Rough figures, taken from calculations and perturbed at random

{"compound": "monoclinic HfO2", "system": "one Ca atom in place of a host Hf atom in the first coordination shell of Ta on the Hf sublattice", "method": "approximate HSE06", "fixed-charge binding energy (q = -2) [eV]": 0.04}
{"compound": "zinc-blende CdTe", "system": "P on the Te sublattice with the Cd monovacancy as its nearest neighbour", "method": "approximate HSE06", "remark": "the host may rearrange around P_Te–v_Cd(0); P_Te–v_Cd can rearrange into a lower defect", "charge-neutral pair binding energy [eV]": 0.83}
{"compound": "bixbyite In2O3", "system": "C_O substitutional defect directly beside a vacant O site", "method": "approximate HSE06", "remark": "the host may rearrange around C_O–v_O(+4)", "binding energy (positive if they attract) (C_O(+2) + v_O(+2) → C_O–v_O(+4)) [eV]": -0.11}
{"compound": "4H-SiC", "system": "F_C-V_Si complex", "method": "approximate HSE06", "remark": "v_Si(-4) may not be converged; v_Si can rearrange into a lower defect", "binding energy with the Fermi level at the conduction band's bottom [eV]": 4.12}
{"compound": "wurtzite GaN", "system": "Li on the Ga site beside Ca in place of one Ga atom", "method": "approximate HSE06", "remark": "the host may rearrange around Ca_Ga–Li_Ga(0)", "binding energy (positive if they attract) (Ca_Ga(0) + Li_Ga(0) → Ca_Ga–Li_Ga(0)) [eV]": 1.7}
{"compound": "baddeleyite (ZrO2)", "system": "F atom at an interstitial site beside substitutional C on the O sublattice", "method": "approximate HSE06", "remark": "C_O–F_i(-1) can rearrange into a lower defect; the host may rearrange around C_O–F_i(-1); C_O–F_i can rearrange into a lower defect; F_i can rearrange into a lower defect", "binding energy of the pair in charge state -1 [eV]": 1.4}
{"compound": "α-Al2O3", "system": "Zn at a site normally held by Al in the first coordination shell of the H_i defect", "method": "approximate HSE06", "binding energy of the neutral pair [eV]": 6.06}
{"compound": "diamond", "system": "1NN complex of a vacancy on the C sublattice with an extra H atom between lattice sites", "method": "approximate HSE06", "energy lowering upon pairing, v_C(-1) + H_i(0) → v_C–H_i(-1) [eV]": 5.86}